# Properties predicted by machine learning for materials that may not exist

[ML-HSE06 with spin–orbit coupling] ZnxCd1−xSe (x = 0.5625)/GaAs1−xSbx (x = 0.8125) heterostructure (substrate: InAs0.6875P0.3125(110)) (remark: this method failed a lab check): conduction-band offset (second layer minus the first layer) = 0.43 eV
[ML-r2SCAN+rVV10 with HSE06 band edges] P-3m1 Mg3Nb6O11(11-20) with a Fm-3m SrO(100) overlayer: valence-band offset (film minus the substrate) = -2.97 eV
[ML-r2SCAN+rVV10 with HSE06 band edges] R-3m GeSb2Te4(0001) with a P6_3mc CdBr2(0001) [4H polytype] overlayer: valence-band offset (film minus the substrate) = -3.24 eV
[ML-DFT-r2SCAN] amorphous Sb71Y29 oxynitride with 9% N (remark: a learned potential made the glass): E_form = -2.09 eV/atom
[ML-r2SCAN+rVV10] Re(10-10) contact to ML ZrS3: Wad (unrelaxed) = 4.91 J m-2
[ML-DFT-r2SCAN] B2H2In2K2O18P4 (011) (space group P-1), from the bulk band edges: IP = 7.53 eV
[ML-DFT-r2SCAN] Ca2Hf2O16Si4Sn (space group P2/m): optical dielectric constant calculated with r2SCAN = 3.11
[ML-r2SCAN with HSE06 band edges] BaP10Si7 (space group P1), point defect V_P (remark: further charges may be stable): (0/-) level relative to the valence band maximum = 1.13 eV
[ML-HSE06 with spin–orbit coupling] Ge/ZnS1−xTex (x = 0.25) heterostructure (substrate: InP(001)) (remark: this method failed a lab check): valence-band offset (first layer minus the second layer) = 1.15 eV
[ML-DFT-r2SCAN] Mn3Ag14PtAu17 (space group P-1): bare plasma frequency ωpl = 5.45 eV
[ML-DFT-HSE06] Ti3Ga2O8 (titanium gallium oxide) (space group C2/m): electronic dielectric constant = 4.74
[ML-DFT-r2SCAN] intermetallic Fe9Cu5Ni6 (space group Pm-3n): B0 = 179 GPa
[ML-r2SCAN with HSE06's shift] amorphous Li48Al32Si20 oxide (remark: a learned potential made the glass; this method failed a lab check): predicted optical band gap Eg from the Tauc plot = 5.86 eV
[ML-DFT-r2SCAN] N3PZr (space group C2/c): shear modulus = 113 GPa
[ML-r2SCAN+rVV10] AsGeS (001) (space group Pnma): IP = 5.97 eV
[ML-r2SCAN+rVV10] Hf(0001) on top of Pt2Si(101) (ThH2 structure) (remark: this method failed a lab check): ideal work of separation (W_sep) = 4.13 J m-2